Throughout this document, values are a machine-learned model's estimates of what the named functional would produce, not calculations or measurements. Some random noise has been added.

We report the ML-HSE06 defect-pair binding energy (all species neutral, positive for attraction) for crystalline InGaZnO4, with Ga and Zn ordered in rows containing B substituting for Ga and the O monovacancy as nearest neighbours as about 0.6 eV.
The table lists the ML-r2SCAN best-site segregation energy (interface minus semiconductor interior) for a substitutional Be atom sitting between the Ni2Ge (Co2Si type) film and the Si(110) surface (remark: an idealized interface) as -1.6 eV.
The entry for the Ru interstitial located at the Si(001)/amorphous AlO1.29N0.14 boundary (remark: an idealized interface; a learned potential made the glass) records the ML-r2SCAN segregation energy (negative when the best interface site is more stable than a site inside the semiconductor) as -0.2 eV.
In the case of Sb substituting for O in the first coordination shell of a single Au atom replacing Ge in rutile GeO2, the pair binding energy (neutral charge states, negative if unbound) from ML-HSE06 is about 2.87 eV.
Modelling Fe(110) on Co-ended FeSi-type CoSi(111) with 4.5e14 H atoms per square centimetre where the two meet (remark: this method has passed no lab check, and failed one on pairs that react) with ML-r2SCAN+rVV10, one finds that the interfacial work of separation is about 3.3 J/m2.
If ML-r2SCAN is used for In(101) on ScPO4(100) (zircon structure) with 7.0 atoms/nm² of S between them (remark: not checked against measurements), the resulting impurity-modified work of separation is 0.27 J/m².
Modelling the W(110)/Nb2C(0001) (anti-CdI2 structure) stack with 1.1e15 atoms/cm² of O between the layers (remark: this method has passed no lab check, and failed one on pairs that react) with ML-r2SCAN+rVV10, one finds that the relaxed separation energy per unit area is 2.1 J/m2.
For a system consisting of the H_O substitutional defect and the Nb interstitial side by side in Al2O3 (C2/m), the ML-HSE06 neutral-state binding energy is about 2.2 eV.
The predicted relaxed separation work (lower of the values for leaving the impurity on the film or on the substrate) for Cu(111) on Nb-ended NbB2(0001) (aluminium diboride structure) with 9.3e14 atoms/cm² of H where the two meet (remark: not checked against measurements), using ML-r2SCAN, is 2.0 J/m².
With exchange and correlation described by ML-HSE06, the pair binding energy (energy of the isolated neutral defects minus that of the neutral pair) for a vacancy next to one Br atom in place of a host C atom in diamond is 11.8 eV.
Within the ML-HSE06 approximation, the pair binding strength (energy by which the neutral pair lies below its separate neutral constituents) for Cr occupying one Si site in the first coordination shell of Te on the C sublattice in SiC (P63mc) takes the value 3.75 eV.
With the ML-HSE06 functional, the pairwise binding energy for a single Zr interstitial in the first coordination shell of Re occupying one Si site in SiGe (remark: all defects neutral) works out to about 2.13 eV.
